Surrogate-model predictions for possibly hypothetical materials

* Ba₆SeO₅ (space group C2/m, monoclinic), for T = 300 K: ML-r2SCAN+rVV10 isotopically pure lattice thermal conductivity 1.83 W/(m K)
* AlIn₇P₈ (space group F4̄3m, cubic), Sn incorporated on the In sublattice, in the growth environment that most promotes this defect: ML-r2SCAN+rVV10 with HSE06 band edges (remark: further charges may be stable) E_form (E_F at midgap) -0.08 eV
* Ge/Nb₀.₉Pr₀.₁O₂.₄ interface: ML-r2SCAN with hybrid band edges (remark: a learned potential made the glass; this method failed a lab check; 4f levels left out) conduction-band offset ΔE_c (insulator minus the semiconductor) 1.19 eV
* Pd₆NbTe (space group P4/mmm, tetragonal), (2 2 1) face: an ML model of the study of adsorption in HSE06+D4 (starting from r2SCAN's structures) ΔE_H* (HSE06+D4) -0.74 eV